Output of a DFT surrogate for real and hypothetical materials

Q: What does ML-r2SCAN+U give for Hf3TiSn4O12 (Pm)?
A: The shear modulus is 53 GPa.

Q: What does ML-r2SCAN+U give for LaFeO3 (R3c)?
A: The mean linear thermal expansion at 300 K is 9.4 ppm/K.